1. Sr<sub>6</sub>Zr<sub>3</sub>SiO<sub>14</sub> (P1): ML-r2SCAN + spin-orbit coupling valence-band spin-splitting constant 0.0765 eV Å
2. Cs<sub>2</sub>Ag<sub>2</sub>HfS<sub>4</sub> (C222): ML-HSE06 estimated min. direct gap 3.60 eV
3. La<sub>2</sub>AgZn<sub>7</sub> (P-4m2): ML-r2SCAN ρλ product along the best axis 11.2 ×10⁻¹⁶ Ω m²
4. ZnCrSbO6 (P42nm): ML-r2SCAN+U pressure derivative of the band gap 6 meV/GPa